Rough figures, taken from calculations and perturbed at random

bixbyite In2O3, Zn_In-V_In pair by approximate HSE06 (remark: Zn_In–v_In(-4) may not be converged) => -1/-4 charge-state transition energy above the VBM 2.62 eV
MgO in Fm-3m, H interstitial as a nearest neighbour of the Mg monovacancy by approximate HSE06 => thermodynamic -1/-3 level above the valence band 6.47 eV
wurtzite GaN, substitutional C on the N sublattice next to the Ga vacancy by approximate HSE06 (remark: C_N–v_Ga(+2) can rearrange into a lower defect; C_N–v_Ga(0) can rearrange into a lower defect; C_N–v_Ga can rearrange into a lower defect) => transition level above valence band (+2/0) 1.55 eV
monoclinic HfO2, nearest-neighbour configuration of interstitial N and a single N interstitial by approximate HSE06 (remark: N_i–N_i(+6) may not be converged) => thermodynamic charge transition level (+6/+4) from the valence band 0.45 eV
Hf0.5Zr0.5O2 in hafnia's polar orthorhombic form, with Hf and Zr in alternate (001) planes, V_Zr defect immediately neighbouring a single F atom replacing O by approximate HSE06 (remark: F_O–v_Zr can rearrange into a lower defect) => (-1/-3) level measured from the valence band maximum 2.04 eV
InGaZnO4 in P2/m, Al on Ga's site next to a vacancy of In, an ordered alloy by approximate HSE06 (remark: the host may rearrange around Al_Ga–v_In(0); Al_Ga–v_In(-2) can rearrange into a lower defect; Al_Ga–v_In can rearrange into a lower defect) => location of ε(0/-2) above the valence band edge 1.82 eV
sapphire (Al2O3), nearest-neighbor pair of a vacancy on the O site and Ge in place of one Al atom by approximate HSE06 (remark: Ge_Al–v_O can rearrange into a lower defect) => thermodynamic charge transition level (0/-1) from the valence band 5.66 eV
monoclinic ZrO2 in P21/c, interstitial H beside N substituting for O by approximate HSE06 (remark: N_O–H_i(+6) may not be converged; N_O–H_i(+5) may not be converged) => transition level for +6/+5 relative to the VBM 1.26 eV